Crystal & Space group & Method & Predicted band gap [eV] \\
\hline
Ba2CoSnP2Ru & P-4m2 & ML-r²SCAN & 0.0 \\
SrAu₄Ga₄ & I4/m & ML-r²SCAN & 0.0 \\
Ag₄CoV & I4₁md & ML-r²SCAN & 0.0 \\
K₂BeHf₂Se₆ & C2/m & ML-r2SCAN+rVV10 & 1.5 \\
ZrNiSi₂ & Cmcm & ML-r²SCAN & 0.0 \\
Cu₁₆Hg₇CdGe₈S₃₂ & Cm & ML-r²SCAN & 0.4 \\
La₆InCo₅Rh₃W₆ & P4/mmm & ML-r²SCAN & 0.0 \\
Ca₃P₂O₈ & P2₁ & ML-r²SCAN & 6.0 \\